Within ML-r²SCAN, Cu5Ni3 (Cmmm, #65) is found to have a formation energy of 0.05 eV/atom.
the Rh(001)–MgGa2O4(001) interface was studied in ML-r2SCAN+rVV10 with HSE06 band edges, where its electron barrier equals 1.86 eV.